ML-DFT-r2SCAN gives the (110) surface of Mg2Sc2SbPt (space group Cmcm) a surface energy per unit area of 0.95 J m-2.
ML-DFT-r2SCAN gives a NiP/ZnS (110) Schottky junction an interface energy E_int of 1.39 J m-2.
ML-DFT-r2SCAN predicts that Ca₃Ge₈Ru₈Y (space group P-3) has a ΔH_f of -0.53 eV atom⁻¹.
ML-r²SCAN+rVV10 gives a film of Nb₃Te₄ (10-10) [P6₃/m] on Mn₃Ga (001) [I4/mmm] (remark: this method failed a lab check) a work of separation W_sep of 1.77 J m-2.